Properties predicted by machine learning for possibly hypothetical materials (not simulated directly)

* Y3Pt4Si4 in Immm: ML-r2SCAN bulk over shear modulus 2.91
* CsSbMgSe3 in Cmcm: ML-r²SCAN+rVV10 bulk over shear modulus 1.73
* SnTa3(AsO4)6 in P1: ML-r²SCAN+U bulk over shear modulus 1.62
* Pr4Cu7Ge2 in R-3m: ML-r2SCAN bulk over shear modulus 2.61
* Ta4CrMn3 in P4/mmm: ML-r2SCAN bulk over shear modulus 2.09
* LaP(CO3)2 in C2/c: ML-r2SCAN bulk over shear modulus 2.66
* Bi2AsSe in R-3m: ML-r²SCAN+rVV10 bulk over shear modulus 4.38
* Sr2NiZnSe in P21/m: ML-r2SCAN bulk over shear modulus 2.31
* ScPd6Zn4 in P-6m2: ML-r2SCAN bulk over shear modulus 3.84
* RhPtIn2Ge in I4mm: ML-r2SCAN bulk over shear modulus 3.16
* MgZnCd2Te4 in I-42m: ML-r²SCAN+rVV10 bulk over shear modulus 2.87
* BaMgPF in P4/nmm: ML-r²SCAN+rVV10 bulk over shear modulus 1.74
* Sm2OCl4 in C2/c: ML-r2SCAN bulk over shear modulus 2.32
* CaCoV2 in Cmcm: ML-r2SCAN bulk over shear modulus 2.00
* PrBS3 in Pna2_1: ML-r2SCAN bulk over shear modulus 2.25
* Zr4Fe3Ni16 in P4/mmm: ML-r2SCAN bulk over shear modulus 2.26